Machine-learning estimates for known or invented materials:

orthorhombic HoPtGe (space group Pnma); ML-PBEsol (remark: 4f levels left out); estimated energy gap: 0.0 eV
Ge18Sb19S63 glass (at.%); ML-HSE06 (remark: a learned potential made the glass); estimated bandgap without tail states: 2.8 eV
Zr3CoNiAuAl3 (space group R-3m); ML-r²SCAN; bulk modulus K: 141 GPa
orthorhombic Sm3PaO7 (space group C222_1), at 300 K; ML-r²SCAN; lattice thermal conductivity κl in the absence of isotopic disorder: 3.0 W/m·K
β-Al0.75In0.5Ga0.75O3/β-(In0.125Ga0.875)2O3 heterojunction, coherently strained to (001)-oriented β-In0.25Ga1.75O3; an ML model of a dielectric-dependent hybrid+SOC (remark: this method failed a lab check); barrier height for electrons going from β-Al0.75In0.5Ga0.75O3 to β-In0.25Ga1.75O3: -0.2 eV
In0.0625Al0.125Ga0.8125As0.3125Sb0.6875/InAs heterojunction, coherently strained to (001)-oriented In0.25Ga0.75Sb; ML-HSE06+SOC (remark: this method failed a lab check); barrier height for holes going from In0.0625Al0.125Ga0.8125As0.3125Sb0.6875 to InAs: 0.4 eV
Ag2ZnSiTe3S (space group P1), neutral Zn vacancy, Zn-rich; ML-r2SCAN+rVV10; defect formation energy: 1.8 eV
orthorhombic LiMgPS4 (space group Amm2), neutral sulfur vacancy (VS), S-rich; ML-r²SCAN; defect formation energy: 1.5 eV
amorphous Ti0.6Ta0.4O2.2/GaN insulator-semiconductor interface; ML-r2SCAN with hybrid band edges (remark: a learned potential made the glass; this method failed a lab check); conduction-edge offset (Ti0.6Ta0.4O2.2 relative to GaN): 0.9 eV
monoclinic W3CeTa2N6 (space group C2/m); ML-r²SCAN; formation energy: -0.9 eV/atom
monoclinic Sr7CaZn12As8O8 (space group P2_1/c); ML-r²SCAN; CBM effective mass: 0.20 m_0
tetragonal AgAlSe2 (101) on a cubic BaSnO3 (100) substrate; ML-r2SCAN+rVV10 (remark: this method failed a lab check); interface separation energy: 1.3 J m-2
Cs2RbMg3P3 (space group P4/nmm); ML-r2SCAN+rVV10; formation energy: -0.8 eV/atom
BaMn7B4Ir15 (space group Pmn21); ML-r²SCAN; estimated energy gap: 0.0 eV
orthorhombic CdZrO3 (space group Pnma), niobium on the zirconium site (NbZr); ML-DD-RSH-CAM (remark: further charges may be stable); (+1/0) CTL above the VBM: 4.6 eV
orthorhombic Ti2SnH (space group Ama2), (100) surface plane; ML-r²SCAN; workfunction: 4.0 eV
InZn8Co15S32 (space group R-3m); ML-r²SCAN; bulk modulus K: 113 GPa
phosgenite (Pb2(CO3)Cl2); ML-r²SCAN; CBM effective mass: 0.7 m_0
orthorhombic MnGe3O6 (space group Cmmm); ML-PBEsol+U (remark: without LO-TO splitting); highest Γ-point phonon frequency: 749 cm⁻¹
cubic InSb (110) on a tetragonal NaMgAs (001) substrate; ML-r2SCAN+rVV10 (remark: this method failed a lab check); interface separation energy: 0.3 J m-2
Na (110) on top of rutile-type TiO2 (100); ML-r2SCAN+rVV10 with HSE06 band edges; n-type SBH: 0.2 eV
orthorhombic Na2MgSnTe4 (space group I222); ML-r2SCAN+rVV10; CBM effective mass: 0.4 m_0
tetragonal Sr3Mg4 (space group I4/mmm), (101) surface plane; ML-r²SCAN; surface energy per unit area: 0.6 J m-2
orthorhombic Sr5RuTl2 (space group Pbam); ML-r²SCAN; formation energy: -0.2 eV/atom
Ni4B3 on SiGe(001); ML-r²SCAN; interface energy per unit area: 0.9 J m-2
amorphous La58B32Te10 oxide; ML-r2SCAN+rVV10 (remark: a learned potential made the glass); tensile modulus: 66 GPa
monoclinic Tl5LaSe4 (space group C2/m); ML-r2SCAN+rVV10; effective mass of a hole (m*h): 0.4 m_0
orthorhombic Al3B8 (space group Immm), (101) surface plane; ML-RPBE; Ead of O using RPBE: -1.7 eV
rhombohedral Sc4Rh2Pd (space group R-3m); ML-r²SCAN; formation energy: -0.9 eV/atom
Sr2CdWO6 (space group Fm-3m); ML-r²SCAN (remark: without LO-TO splitting); highest Γ-point phonon frequency: 864 cm⁻¹
stack of two PbBi2Te2S2 monolayers; ML-r2SCAN+rVV10 (remark: this method failed a lab check); separation work: 0.29 J m-2
orthorhombic Ag6AsP (space group Pmmn); ML-r2SCAN, from the Fermi surface; direction-averaged plasma frequency: 3.0 eV